{"formula": "Al₃Na₂Zn (101̄1) surface", "sg": "R3̄m", "xc": "ML-r²SCAN", "E_surf [J/m^2]": 0.62}
{"formula": "a-(GeO₂)₀.₄₈₇(Al₂O₃)₀.₂₃₁(SnO₂)₀.₂₃₁(B₂O₃)₀.₀₅₁", "xc": "ML-r²SCAN+rVV10", "remark": "a learned potential made the glass", "E_form [eV/atom]": -2.23}